Surrogate-model predictions

Fd-3m LuRh2(111) on Fm-3m Co2MnSi(111) was studied in surrogate r²SCAN+rVV10, where its work of separation per unit area equals 4.2 J/m2.

Within surrogate r²SCAN+rVV10, PrPt2 (100) [Fd-3m] on top of LaMg3 (100) [Fm-3m] is found to have a work of separation per unit area of 3.12 J/m2.

CaTi2O4 (021) [Cmcm] on top of InGaN2 (100) [Pmc2_1] [wurtzite (11-20)] was studied in surrogate r²SCAN+rVV10 (remark: this method failed a lab check: work of separation), where its work of separation per unit area equals 2.86 J/m2.

Within surrogate r²SCAN+rVV10, P63/mcm Hf5Ge3(10-11) on Pm-3m CoGa(110) is found to have a work of separation per unit area of 3.14 J/m2.

Within surrogate r²SCAN+rVV10, LaRh (010) [Cmcm] on top of Ba3Nb2O8 (01-12) [R-3m] (remark: this method failed a lab check: work of separation) is found to have a work of separation per unit area of 0.84 J/m2.

NbAs (001) [I4_1md] on top of NbSe3 (001) [P2_1/m] was studied in surrogate r²SCAN+rVV10, where its work of separation per unit area equals 3.51 J/m2.

Within surrogate r²SCAN+rVV10, the K (110)–KBr (110) interface (remark: this method failed a lab check: a work of adhesion's change between two substrates) is found to have an interface separation energy of 0.27 J/m2.

Within surrogate r²SCAN+rVV10, K(110) on Nb2C(0001) (anti-CdI2 structure) (remark: this method has passed no lab check, and failed one on pairs that react) is found to have an interface separation energy of 0.97 J/m2.

Within surrogate r²SCAN+rVV10, W (111) [Im-3m] on top of Ta2GaC (0001) [P6_3/mmc] is found to have a work of separation per unit area of 4.92 J/m2.

Pt (111) [Fm-3m] on top of Si2N2O (100) [Cmc2_1] was studied in surrogate r²SCAN+rVV10 (remark: this method failed a lab check: work of separation), where its work of separation per unit area equals 2.38 J/m2.

Within surrogate r²SCAN+rVV10, MgPd (100) [Pm-3m] on top of TaNi3 (100) [Pmmn] is found to have a work of separation per unit area of 3.67 J/m2.

Within surrogate r²SCAN+rVV10, the Al (111)–Ta-terminated TaB2 (0001) interface (remark: this method has passed no lab check, and failed one on pairs that react) is found to have an interface separation energy of 4.1 J/m2.

Within surrogate r²SCAN+rVV10, the K (110)–BaO (001) interface (remark: this method failed a lab check: a work of adhesion's change between two substrates) is found to have an interface separation energy of 0.24 J/m2.

P42/mnm MgF2(110) on P3m1 CuScS2(11-20) was studied in surrogate r²SCAN+rVV10, where its work of separation per unit area equals 1.06 J/m2.

Within surrogate r²SCAN+rVV10, Ti2InN (0001) [P6_3/mmc] on top of Bi2SiO5 (100) [Cmc2_1] (remark: this method failed a lab check: work of separation) is found to have a work of separation per unit area of 5.1 J/m2.

Within surrogate r²SCAN+rVV10, Sc5Ge3 (10-10) [P6_3/mcm] on top of BiScO3 (010) [Cc] (remark: this method failed a lab check: work of separation) is found to have a work of separation per unit area of 3.88 J/m2.